Hint: Th0.9U0.1N (space group Fm-3m) has an ML-estimated volume per atom of 16.78 Å³.